Estimates for ideal, clean interfaces

crystal, method, remark, work of separation [J/m²]
NdHg(110) with a Pd₇Se₂(001) overlayer, ML-r²SCAN+rVV10, -, 3
P4/mmm CoPt(101) on I41/a BaWO4(101), ML-r²SCAN+rVV10, this method failed a lab check: work of separation, 0.5
SrTl(111) with a NbGa₃(101) overlayer, ML-r²SCAN+rVV10, -, 2
Cr₂AlC(0001) with a Pr(0001) overlayer, ML-r²SCAN+rVV10, -, 3.3
La₃TaO₇(110) with a SrSn(010) overlayer, ML-r²SCAN+rVV10, this method failed a lab check: work of separation, 1
cubic ZnS(110) with a Pd(110) overlayer, ML-r²SCAN+rVV10, this method failed a lab check: work of separation, 1.7
Fd-3m Bi2Ru2O7(111) on P63/mmc BN(0001), ML-r²SCAN+rVV10, this method failed a lab check: work of separation, 0.4
Sc-terminated ScB₂(0001) with a RuAl(110) overlayer, ML-r²SCAN+rVV10, "this method has passed no lab check, and failed one on pairs that react", 3.9
Pm-3n Mo3Si(110) on P42/mnm MnF2(110), ML-r²SCAN+rVV10, this method failed a lab check: work of separation, 1.6
MoC(112̄0) with a LaCuO₃(101̄4) overlayer, ML-r²SCAN+rVV10, -, 4.1
Pm-3m NdCd(111) on Pm-3m HoHg(111), ML-r²SCAN+rVV10, -, 2.8
Ag₂GeO₃(011) with a MgF₂(100) overlayer, ML-r²SCAN+rVV10, -, 0.8
Fm-3m ThN(100) on P-4m2 InGaAs2(100) [zincblende (110)], ML-r²SCAN+rVV10, this method failed a lab check: work of separation, 1.4
I41/amd Sn(100) on I4/mcm Ta2Ni(110), ML-r²SCAN+rVV10, -, 3.3
LiAlO₂(100) with a Mg(0001) overlayer, ML-r²SCAN+rVV10, this method failed a lab check: a work of adhesion's change between two substrates, 0.3
V₂GaC(101̄0) with a Cr₃C₂(001) overlayer, ML-r²SCAN+rVV10, -, 3.3
Sn(100) on MgWO4(−111) (wolframite structure), ML-r²SCAN+rVV10, this method failed a lab check: a work of adhesion's change between two substrates, 0.4
AgBr(111) with a Sc₂Si₂O₇(110) overlayer, ML-r²SCAN+rVV10, -, 0.4
Cu₂GeTe₃(101) with a Mo₂C(101) overlayer, ML-r²SCAN+rVV10, -, 2.9
SrTiN₂(001) with a HfTe₃(001) overlayer, ML-r²SCAN+rVV10, this method failed a lab check: work of separation, 0.8
hexagonal CdS(101̄0) with a RuB₂(100) overlayer, ML-r²SCAN+rVV10, this method failed a lab check: work of separation, 1.4
A15 W(111) with a Fe(110) overlayer, ML-r²SCAN+rVV10, -, 5.2
Fm-3m Rh2P(111) on F-43m ZnSe(110), ML-r²SCAN+rVV10, this method failed a lab check: work of separation, 0.9
InTaO₄(111̄) with a Mo₃Si(100) overlayer, ML-r²SCAN+rVV10, this method failed a lab check: work of separation, 1.9
P63/mmc Nd(0001) on F-43m ZnS(110), ML-r²SCAN+rVV10, this method failed a lab check: work of separation, 1.7
Pm-3m SrMg(100) on P21/c MoO2(010), ML-r²SCAN+rVV10, -, 2.4
FePt(100) with a PtSi(011) overlayer, ML-r²SCAN+rVV10, -, 3.4
KDyS₂(0001) with a hexagonal YSi₂(112̄0) overlayer, ML-r²SCAN+rVV10, this method failed a lab check: work of separation, 0.4
C2/m Ni3Sn4(001) on Fm-3m VN(100), ML-r²SCAN+rVV10, -, 1.6
MoC(101̄0) with an YCo₅(101̄0) overlayer, ML-r²SCAN+rVV10, -, 4.5
P63/mmc MnSb(10-10) on P-3m1 CaMg2Sb2(0001), ML-r²SCAN+rVV10, this method failed a lab check: work of separation, 0.6
PbSe(111) with a Zr₃Al₃C₅(0001) overlayer, ML-r²SCAN+rVV10, this method failed a lab check: work of separation, 1.2